These calculated values have been blurred a little, so none is exact

The Ti–Li complex (Ti_Al–Li_Al) in AlN was studied in approximate hybrid DFT (HSE06), where its binding energy (positive if they attract) (Fermi level at mid-gap) equals 1.54 eV.
Within approximate hybrid DFT (HSE06), the Si–As complex (Si_Ga–As_Ga) in GaAs is found to have a binding energy (positive if they attract) (As_Ga(+2) + Si_Ga(+1) → As_Ga–Si_Ga(+3)) of -0.4 eV.
The H–C complex (H_i–C_Si) in beta-Si3N4 was studied in approximate hybrid DFT (HSE06), where its binding energy (positive if they attract) (C_Si(0) + H_i(-1) → C_Si–H_i(-1)) equals 2.21 eV.
Within approximate hybrid DFT (HSE06), the N–In complex (N_O–In_Hf) in monoclinic HfO2 is found to have a binding energy (positive if they attract) (In_Hf(-1) + N_O(-1) → In_Hf–N_O(-2)) of -0.35 eV.
Within approximate hybrid DFT (HSE06), the Cl–B complex (Cl_C–B_C) in 4H-SiC is found to have a binding energy (positive if they attract) (B_C(-1) + Cl_C(+2) → B_C–Cl_C(+1)) of 0.73 eV.
Within approximate hybrid DFT (HSE06), the vacancy–O complex (V_C–O_C) in C in Fd-3m, No. 227 is found to have a binding energy (positive if they attract) (O_C(0) + v_C(0) → O_C–v_C(0)) of 5.38 eV.
The vacancy–F complex (V_O–F_O) in antiferrodistortive SrTiO3 was studied in approximate hybrid DFT (HSE06) (remark: sensitive to the host's soft mode; the perfect host can distort, which the reference lacks), where its binding energy (positive if they attract) (between neutral defects) equals -0.41 eV.
A vacancy of O next to a vacancy of O in InGaZnO4 in P2/m (an ordered alloy) was studied in approximate hybrid DFT (HSE06), where its binding energy (positive if they attract) (v_O(0) + v_O(+2) → v_O–v_O(+2)) equals 0.68 eV.